Rough figures, taken from calculations and perturbed at random

C on N's site next to Ge on Al's site in wurtzite AlN (P63mc) was studied in approximate HSE06, where its donor level (+1/0) below E_c equals 5.19 eV.

Within approximate HSE06, Mg on Hf's site next to Zr on Hf's site in monoclinic HfO2 (P21/c) is found to have a transition level (0/−2) below E_c of 4.32 eV.

A pair made of a H interstitial defect and a Ca-for-Y substitution in cubic yttrium sesquioxide was studied in approximate HSE06, where its transition level (0/−2) below E_c equals 2.23 eV.

Within approximate HSE06, a pair made of an In vacancy and a W-for-In substitution in indium gallium zinc oxide (P2/m, monoclinic) (ordered arrangement of the alloy atoms) is found to have a donor level (+1/0) below E_c of 2.44 eV.

A pair made of a F-for-O substitution and a F-for-O substitution in rutile titanium(IV) oxide (P42/mnm, tetragonal) was studied in approximate HSE06 (remark: sensitive to the host's soft mode), where its transition level (+2/0) below E_c equals 0.37 eV.

A pair made of a F interstitial defect and Au on a lattice site in elemental silicon-I was studied in approximate HSE06, where its double donor level (+2/+1) below E_c equals 1.3 eV.

A pair made of a Zr vacancy and a Nb-for-Zr substitution in monoclinic zirconium(IV) oxide (P21/c, monoclinic) was studied in approximate HSE06 (remark: the host may rearrange around Nb_Zr–v_Zr(+1); the host may rearrange around Nb_Zr–v_Zr(0)), where its donor level (+1/0) below E_c equals 3.7 eV.

A pair made of a Mg-for-Si substitution and an Al-for-Si substitution in β-trisilicon tetranitride was studied in approximate HSE06, where its double acceptor level (−1/−2) below E_c equals 4.62 eV.